Values estimated by a neural network for materials that may not exist:

Calculations on the (010) surface of Y6PdTe5 (space group C2/m) with ML-DFT-r2SCAN yield a chlorine adsorption energy calculated with the r²SCAN functional of -2.94 eV.